Neural-network predictions for real and hypothetical materials.

Calculations on Mg3CoTe4 [P-43m] with ML-evGW0 yield a predicted band gap E_g of 2.73 eV.